Output of a DFT surrogate for materials that may not exist (not calculations).

When O on As's site in BaAs2 (Pc) is calculated with ML-r2SCAN+rVV10 with HSE06 band edges (remark: further charges may be stable), the (-/0) acceptor level above the valence band is 0.3 eV. We ran ML-r2SCAN with HSE06 band edges on a substitutional aluminum impurity at the silicon site in Sr$_{2}$SiO$_{4}$ (P2$_{1}$/c, No. 14) (remark: further charges may be stable) and found that its (-/0) acceptor level above the valence band is 1.4 eV. When Al on the Li site in AlLiSe2 (#122) is calculated with ML-r2SCAN+rVV10 with HSE06 band edges (remark: further charges may be stable), the (-/0) acceptor level above the valence band is 3.6 eV. We ran ML-DD-RSH-CAM on a substitutional antimony impurity at the gallium site in GaSc$_{3}$O$_{6}$ (R-3, No. 148) (remark: further charges may be stable) and found that its (-/0) acceptor level above the valence band is 6.6 eV. When a vacancy on the iodine sublattice in K$_{2}$SI$_{6}$ (P2$_{1}$/c, No. 14) is calculated with ML-r2SCAN+rVV10 with HSE06 band edges (remark: further charges may be stable), the (-/0) acceptor level above the valence band is 1.2 eV. When a substitutional antimony impurity at the sulfur site in AgPS (Pnma, No. 62) is calculated with ML-HSE06 (remark: further charges may be stable), the (-/0) acceptor level above the valence band is 0.6 eV. We ran ML-HSE06 on a substitutional carbon impurity at the oxygen site in Tl$_{2}$MoO$_{10}$Te$_{2}$ (P2$_{1}$/c, No. 14) (remark: further charges may be stable) and found that its (-/0) acceptor level above the valence band is 2.4 eV. When a substitutional nitrogen impurity at the selenium site in Al$_{2}$Fe$_{2}$Se$_{5}$ (P-3m1, No. 164) is calculated with ML-DD-RSH-CAM (remark: further charges may be stable), the (-/0) acceptor level above the valence band is 0.7 eV. When a substitutional lead impurity at the germanium site in inverse perovskite Sr$_{3}$GeO (Pnma, No. 62) is calculated with ML-r2SCAN+rVV10 with HSE06 band edges (remark: further charges may be stable), the (-/0) acceptor level above the valence band is 0.8 eV. We ran ML-HSE06 on a vacancy on the arsenic sublattice in InCdAsTe (R3m, No. 160) (remark: further charges may be stable) and found that its (-/0) acceptor level above the valence band is 0.6 eV. We ran ML-r2SCAN+rVV10 with HSE06 band edges on K on Ba's site in BaCuYTe2Se (Cmcm) (remark: further charges may be stable) and found that its (-/0) acceptor level above the valence band is 0.0 eV. When a substitutional arsenic impurity at the silicon site in sillenite Bi$_{12}$SiO$_{20}$ is calculated with ML-r2SCAN with HSE06 band edges (remark: further charges may be stable), the (-/0) acceptor level above the valence band is 3.2 eV. We ran ML-DD-RSH-CAM on a substitutional nitrogen impurity at the oxygen site in Zn$_{2}$BaSi$_{2}$O$_{7}$ (Cmcm, No. 63) (remark: further charges may be stable) and found that its (-/0) acceptor level above the valence band is 4.3 eV. When a potassium-on-fluorine antisite defect in AlKF$_{4}$ (P4/mbm, No. 127) is calculated with ML-HSE06 (remark: further charges may be stable), the (-/0) acceptor level above the valence band is 8.4 eV. We ran ML-r2SCAN with HSE06 band edges on a substitutional nitrogen impurity at the oxygen site in ZrSr$_{2}$BaO$_{5}$ (Immm, No. 71) (remark: further charges may be stable) and found that its (-/0) acceptor level above the valence band is 1.9 eV. When a substitutional carbon impurity at the phosphorus site in IrSbP (P2$_{1}$/c, No. 14) is calculated with ML-r2SCAN with HSE06 band edges (remark: further charges may be stable), the (-/0) acceptor level above the valence band is 0.0 eV. We ran ML-HSE06 on a substitutional nitrogen impurity at the oxygen site in GeS$_{2}$O$_{6}$ (P2$_{1}$/c, No. 14) (remark: further charges may be stable) and found that its (-/0) acceptor level above the valence band is 2.8 eV. When a substitutional palladium impurity at the aluminum site in Al$_{4}$C$_{2}$SeS (I-4, No. 82) is calculated with ML-r2SCAN with HSE06 band edges (remark: further charges may be stable), the (-/0) acceptor level above the valence band is 1.6 eV. When a substitutional hafnium impurity at the fluorine site in SrClF (P4/nmm, No. 129) is calculated with ML-r2SCAN with HSE06 band edges (remark: further charges may be stable), the (-/0) acceptor level above the valence band is 5.4 eV. When a substitutional lithium impurity at the radium site in Ra$_{3}$SiO (Pnma, No. 62) is calculated with ML-DD-RSH-CAM (remark: further charges may be stable), the (-/0) acceptor level above the valence band is 0.0 eV. When a substitutional chlorine impurity at the sulfur site in GaCuS$_{2}$ (I-42d, No. 122) is calculated with ML-HSE06 (remark: further charges may be stable), the (-/0) acceptor level above the valence band is 1.9 eV. We ran ML-r2SCAN with HSE06 band edges on a substitutional silicon impurity at the boron site in Al$_{2}$SnB$_{2}$O$_{6}$F$_{2}$ (I4$_{1}$/amd, No. 141) (remark: further charges may be stable) and found that its (-/0) acceptor level above the valence band is 3.1 eV. When a vacancy on the silver sublattice in HgAg$_{2}$SiSe$_{4}$ (Pmn2$_{1}$, No. 31) is calculated with ML-HSE06 (remark: further charges may be stable), the (-/0) acceptor level above the valence band is 0.1 eV. We ran ML-HSE06 on Sr vacancy in Sr3(AsO4)2 (R-3m) (remark: further charges may be stable) and found that its (-/0) acceptor level above the valence band is 0.8 eV. When a substitutional tungsten impurity at the antimony site in Bi$_{3}$SbO$_{7}$ (P-1, No. 2) is calculated with ML-HSE06 (remark: further charges may be stable), the (-/0) acceptor level above the valence band is 3.1 eV. When a substitutional nitrogen impurity at the oxygen site in InLaO$_{3}$ (Pnma, No. 62) is calculated with ML-r2SCAN with HSE06 band edges (remark: further charges may be stable), the (-/0) acceptor level above the valence band is 1.9 eV. We ran ML-HSE06 on a vacancy on the sulfur sublattice in CdMg$_{3}$S$_{4}$ (P-43m, No. 215) (remark: further charges may be stable) and found that its (-/0) acceptor level above the valence band is 3.9 eV. When a nitrogen-on-indium antisite defect in GaInN$_{2}$ (Pmc2$_{1}$, No. 26) is calculated with ML-r2SCAN with HSE06 band edges (remark: further charges may be stable), the (-/0) acceptor level above the valence band is 1.7 eV. When Al on Si's site in Cd2Si2AsN3 (C2) is calculated with ML-r2SCAN with HSE06 band edges (remark: further charges may be stable), the (-/0) acceptor level above the valence band is 0.3 eV. When a substitutional vanadium impurity at the praseodymium site in PrNaTe$_{2}$ (Fd-3m, No. 227) is calculated with ML-HSE06 (remark: further charges may be stable; 4f levels left out), the (-/0) acceptor level above the valence band is 0.6 eV. When a substitutional antimony impurity at the selenium site in InGeSe (R-3m, No. 166) is calculated with ML-HSE06 (remark: further charges may be stable), the (-/0) acceptor level above the valence band is 0.0 eV. We ran ML-r2SCAN+rVV10 with HSE06 band edges on a Mg atom occupying an Al lattice site (MgAl) in BiAl2Sb (I-42d) (remark: further charges may be stable) and found that its (-/0) acceptor level above the valence band is 0.0 eV.